Estimates for ideal, clean interfaces

estimated r2SCAN+rVV10 gives InTe(100) [Fm$\bar{3}$m]/K$_3$OI(110) [Pm$\bar{3}$m] (remark: this method failed a lab check: work of separation) a separation work of 0.3 J m⁻².
estimated r2SCAN+rVV10 predicts that C2/m Ni3Sn4(001) on P-4m2 InGaAs2(001) [zincblende (100)] (remark: this method failed a lab check: work of separation) has a separation work of 1.3 J m⁻².
estimated r2SCAN+rVV10 gives TiS$_2$(0001) [P$\bar{3}$m1]/BaGeF$_6$(11$\bar{2}$0) [R$\bar{3}$m] a separation work of 0.2 J m⁻².
estimated r2SCAN+rVV10 gives PdCoO$_2$(01$\bar{1}$2) [R$\bar{3}$m]/RbTbSe$_2$(10$\bar{1}$4) [R$\bar{3}$m] (remark: this method failed a lab check: work of separation) a separation work of 0.8 J m⁻².
estimated r2SCAN+rVV10 predicts that Pmmn RuB2(110) on I4/mmm ZrH2(112) has a separation work of 2.9 J m⁻².
estimated r2SCAN+rVV10 predicts that Li$_2$S(110) [Fm$\bar{3}$m]/LaTaO$_4$(100) [P2$_1$/c] has a separation work of 1.3 J m⁻².
estimated r2SCAN+rVV10 gives Im-3m V(110) on P4/nmm NdOCl(001) (remark: this method failed a lab check: work of separation) a separation work of 0.9 J m⁻².
estimated r2SCAN+rVV10 gives R-3c Ni3C(10-14) on I-42d CdSnP2(110) (remark: this method failed a lab check: work of separation) a separation work of 3.1 J m⁻².
estimated r2SCAN+rVV10 predicts that Pd$_4$S(110) [P$\bar{4}$2$_1$c]/NiB(010) [Cmcm] has a separation work of 3.7 J m⁻².
estimated r2SCAN+rVV10 gives Fd-3m LaPt2(111) on Pm-3m YPt3(100) a separation work of 4.1 J m⁻².
estimated r2SCAN+rVV10 predicts that MgPd(100) [Pm$\bar{3}$m]/HfN(100) [Fm$\bar{3}$m] has a separation work of 3.3 J m⁻².
estimated r2SCAN+rVV10 predicts that MgSe$_2$(110) [Pa$\bar{3}$]/SnF$_3$(100) [Fm$\bar{3}$m] has a separation work of 0.8 J m⁻².
estimated r2SCAN+rVV10 gives ScPt(110) [Pm$\bar{3}$m]/BaAgSb(10$\bar{1}$0) [P6$_3$/mmc] (remark: this method failed a lab check: work of separation) a separation work of 1.2 J m⁻².
estimated r2SCAN+rVV10 gives Im-3m Li(110) on Pbca HfO2(010) (remark: this method failed a lab check: work of separation) a separation work of 1.9 J m⁻².
estimated r2SCAN+rVV10 predicts that W(110) [Pm$\bar{3}$n]/B$_6$As(10$\bar{1}$1) [R$\bar{3}$m] (remark: this method failed a lab check: work of separation) has a separation work of 3.6 J m⁻².
estimated r2SCAN+rVV10 gives PbF$_2$(110) [Fm$\bar{3}$m]/ZnTe(110) [F$\bar{4}$3m] a separation work of 0.6 J m⁻².
estimated r2SCAN+rVV10 predicts that P63/mmc Os(0001) on Pm-3m ThRh3(110) has a separation work of 4.7 J m⁻².
estimated r2SCAN+rVV10 predicts that NdTe(100) [Fm$\bar{3}$m]/GeO$_2$(100) [P4$_2$/mnm] (remark: this method failed a lab check: work of separation) has a separation work of 1.6 J m⁻².
estimated r2SCAN+rVV10 predicts that NbP(101) [I4$_1$md]/YPt$_3$(110) [Pm$\bar{3}$m] has a separation work of 4 J m⁻².
estimated r2SCAN+rVV10 gives Pm-3m ScRh3(111) on Fm-3m VN(100) a separation work of 2.7 J m⁻².
estimated r2SCAN+rVV10 predicts that LaH$_2$(110) [Fm$\bar{3}$m]/BaNbO$_3$(110) [Pm$\bar{3}$m] has a separation work of 1.4 J m⁻².
estimated r2SCAN+rVV10 predicts that RbBr(100) [Fm$\bar{3}$m]/InGaO$_3$(0001) [P6$_3$/mmc] has a separation work of 0.3 J m⁻².
estimated r2SCAN+rVV10 predicts that TiSe(10$\bar{1}$0) [P6$_3$/mmc]/ZrRh$_3$(100) [Pm$\bar{3}$m] has a separation work of 3 J m⁻².
estimated r2SCAN+rVV10 gives Im-3m V(110) on Fddd TiSi2(001) a separation work of 5 J m⁻².